Learned estimates of DFT results for known or invented materials (not simulated directly)

- Sr₄Cd₄As₄H₂O₁₉ (C2/c): ML-r2SCAN + SOC spin-splitting coefficient α_CB 0.0000 eV Å
- Mn₅Se₄O₁₄ (P1̄): ML-r2SCAN+U shifted to the HSE06 gap predicted absorption onset relative to the band gap 0.097 eV